# Approximate values from a learned model (not calculations)

We ran ML-r²SCAN+rVV10 on ordered LaSb0.8P0.2 in R-3m, rhombohedral and found that its elastic shear modulus is 35 GPa.

We ran ML-DFT-r2SCAN on CN2Nb2Sc in P-3m1, trigonal and found that its Drude plasma frequency is 5.7 eV.